Predictions of a model fitted to DFT for possibly hypothetical materials

With ML-r2SCAN, we obtain for Fe and Al on each other's sites in FeAl3 (space group Pm-3m) (charge: 0) an antisite pair formation energy (nearby sites) of 1.3 eV.
Calculations on Ca2Sc9Zn9Co4 intermetallic (space group P21) with ML-r2SCAN yield a heat of formation of -0.3 eV atom⁻¹.
Calculations on the (10-10) surface of Cs2TiGe3O9 (space group P63/m) (from the bulk band edges) with ML-r2SCAN yield a VBM depth below vacuum of 6.5 eV.
Calculations on a-As30Al22Ge5Te23Se20 with ML-HSE06 (remark: a learned potential made the glass) yield a predicted electronic gap not counting tail states of 1.9 eV.
Calculations on MoZn intermetallic (space group Fd-3m) with ML-r2SCAN yield a predicted VBM–CBM gap of 0.0 eV.
Calculations on GeSb2As2PbF24 (space group P1) with ML-r²SCAN+rVV10 yield a predicted VBM–CBM gap of 4.7 eV.
With ML-r²SCAN with HSE06 band edges, we obtain for Ni on Ge's site in Mg2Ge (space group Fm-3m) (in the growth that favours it most) (remark: further charges may be stable) a defect formation energy at mid-gap of 1.7 eV.
Calculations on Zr in hcp Co at 900 K with ML-r2SCAN yield a Gibbs free energy of grain boundary segregation of -0.9 eV.
With ML-r²SCAN+rVV10, we obtain for the (001) surface of LiHf2Zr4AlO14 (space group P-1) a VBM depth below vacuum of 7.1 eV.
Calculations on Zr3Ag on top of amorphous alumina with ML-r2SCAN (remark: a learned potential made the glass; this method failed a lab check) yield an effective work function (EWF) of 3.7 eV.
Calculations on a (103)-oriented surface of MgAu2GeS4 (space group I-42m) (from the bulk band edges) with ML-r²SCAN+rVV10 yield a VBM depth below vacuum of 5.7 eV.
Calculations on a KTa0.5Nb0.5O3/YGaO3 heterostructure on LSAT(001) with an ML model of a dielectric-dependent hybrid+SOC (remark: this method failed a lab check) yield a VBO (KTa0.5Nb0.5O3 relative to YGaO3) of 0.2 eV.
With ML-r2SCAN, we obtain for a (100)-oriented surface of Li2Gd2Al2SeO10 (space group P21/c) a VBM depth below vacuum of 5.9 eV.
Calculations on a-As38Zn19Sb43 with ML-r2SCAN (remark: a learned potential made the glass) yield a low-frequency dielectric constant of 28.
With ML-r²SCAN+rVV10 with HSE06 band edges, we obtain for the arsenic telluride (001)/zinc metavanadate (10-1) heterointerface, coincidence cell 2 a VBO (As2Te3 relative to ZnV2O6) of 3.0 eV.
With ML-r2SCAN, we obtain for a (20-21)-oriented surface of Mg6AlTe2 (magnesium aluminum telluride) (space group P-62m) an E_vac − EF of 3.5 eV.
Calculations on a-S27Sb12Se36Te25 with ML-r²SCAN+D3 (remark: a learned potential made the glass) yield a formation energy of 0.0 eV atom⁻¹.
Calculations on the osmium (0001)/aluminum phosphate (10−12) interface with ML-r²SCAN+rVV10 with HSE06 band edges yield a ΦBn of 3.1 eV.
With ML-r²SCAN+rVV10, we obtain for a (110)-oriented surface of Ag2GeSe2Te (space group Cmc21) a surface energy per unit area of 0.3 J/m².
Calculations on β-AlGaO3/β-Al1.5In0.5O3 on β-Al1.25Ga0.75O3(010) with an ML model of a dielectric-dependent hybrid+SOC (remark: this method failed a lab check) yield a CBO (β-Al1.5In0.5O3 relative to β-AlGaO3) of -0.4 eV.
With ML-r2SCAN, we obtain for Al and Gd on each other's sites in GdAl intermetallic (space group C2/m) (charge: 0) an antisite pair formation energy (nearby sites) of 2.0 eV.
With ML-r²SCAN with HSE06 band edges, we obtain for the point defect Mg_Ba in Ba2MgO3 (barium magnesium oxide) (space group Immm) (remark: further charges may be stable) a (+/0) CTL above the VBM of 0.6 eV.
Calculations on amorphous Si47H48N5 at 2.044 g/cm³ with ML-r²SCAN+rVV10 (remark: a learned potential made the glass) yield a formation energy of 0.1 eV atom⁻¹.
With ML-r²SCAN, quasi-harmonic to first order, we obtain for Y3CuO (yttrium copper oxide) (space group Pnma) a mean linear thermal expansion coefficient at room temperature from r2SCAN of 10 ppm/°C.